Estimates, from a fitted model

# ML-estimated melting point [K]; ML-estimated formation enthalpy [eV/atom]; ML-estimated total thermal conductivity [W/(cm K)]
Pd26Al8In9 (P4/mbm, No. 127): 1468, -0.74, 0.353
V0.12Cr0.88O2 (P42/mnm, No. 136): 1765, -2.17, 0.067
CuBi(SbSe3)2: 838, -0.25, 0.0073
Dy2Al (Pnma, No. 62): 1315, -0.37, 0.0470
K2ZnGeS4: 1099, -1.10, 0.0137
CsAl: 695, -0.02, 0.0413
Rb3La3P4S16: 1199, -1.35, 0.0096
Zn4Si2SnO10: 1620, -2.32, 0.0290
VBr3O: 392, -1.22, 0.0089
DyAl3: 1617, -0.45, 0.476
bromine(I) chloride: 219, -0.12, 0.0124
S3Ga: 853, -0.60, 0.0312
SrSe6Ga2Ge: 1126, -0.97, 0.0070
Cr2Ge: 1513, -0.12, 0.051
GaH9C3: 293, -0.06, 0.0265
Si6Se13Au7: 875, -0.33, 0.0175